Neural-network predictions for materials that may not exist:

formula & symmetry & method & remark & result \\
\hline
amorphous Si60B29P11 oxide & - & ML-r²SCAN+rVV10 & a learned potential made the glass & mass density ρ$_{m}$ 2.14 g/cm3 \\
Bi$_{2}$(SeO$_{4}$)$_{3}$ & R$\bar{3}$c, rhombohedral & ML-r2SCAN meta-GGA & - & hole effective mass 2.67 mₑ \\